O5SiSn3 (Pmc21) / ML-r2SCAN0 / static permittivity 16.8
LuNbO8Zr2 (C2) / ML-r2SCAN / static permittivity 33.1
Ge6O20RuSr2W3 (P1) / ML-r2SCAN and HSE06 / static permittivity 13.8
N5ScSi3 (P63/mmc) / ML-r2SCAN / static permittivity 11.7
Cd8Hg4Mg3S15 (Cc) / ML-r2SCAN and r2SCAN+rVV10 / static permittivity 10.8
ordered Mg1.5Zn4.5Np3S11 (P1) / ML-HSE06+D3 / static permittivity 13.4
CrGaNbO6 (P42nm) / ML-r2SCAN+U and HSE06 / static permittivity 64.5
CsAl6O2N5 (I-42m) / ML-r2SCAN+U and HSE06 / static permittivity 8.9
Ba3O6RhY (R-3c) / ML-r2SCAN / static permittivity 14.8
CF5Mn (Pm-3m) / ML-r2SCAN+U, with HSE06's ε∞ / static permittivity 5.31
Ca3(AsO4)2 (P21/c) / ML-r2SCAN / static permittivity 10.1
LiGeIrS4 (Imma) / ML-r2SCAN / static permittivity 12.1
As3GeTe3 (P21212) / ML-r2SCAN and r2SCAN+rVV10 / static permittivity 16.6
CsZn2(YO3)Cl2 (R32) / ML-r2SCAN / static permittivity 7.6
Ba2MnSb2 (Ibam) / ML-r2SCAN and r2SCAN+rVV10 / static permittivity 15.9
Al9O2Rb3S13 (P-6) / ML-r2SCAN / static permittivity 7.8